Rough figures, taken from calculations and perturbed at random

Formula  Case  Theory  Result
hexagonal La2O3  Si on the La sublattice in the first coordination shell of Y on the La sublattice  approximate HSE06  binding energy (Fermi level at the host's own trapped hole's level) 0.51 eV
wurtzite GaN  single Al atom replacing Ga directly beside interstitial N  approximate HSE06  complex binding energy, Al_Ga(0) + N_i(0) → Al_Ga–N_i(0) 0.56 eV